Calculated results with some random noise added

At the approximate HSE06 level, a pair made of a substitutional B dopant and a C self-interstitial in C (space group Fd3̄m) shows a binding energy (positive if they attract) (between neutral defects) of 3.34 eV.
According to approximate HSE06, Ge on Si's site next to Se on Si's site in diamond cubic Si (space group Fd-3m) has a binding energy (positive if they attract) (Ge_Si(0) + Se_Si(0) → Ge_Si–Se_Si(0)) of -0.31 eV.